{"formula": "SrTl(110) deposited on Sb2Te3(0001)", "xc": "ML-r2SCAN+rVV10 with HSE06 band edges", "remark": "this method failed a lab check", "hole barrier height [eV]": 0.48}
{"formula": "Fm-3m YH2(111) on Pm-3m LaAlO3(110)", "xc": "ML-r2SCAN+rVV10 with HSE06 band edges", "remark": "this method failed a lab check", "hole barrier height [eV]": 4.46}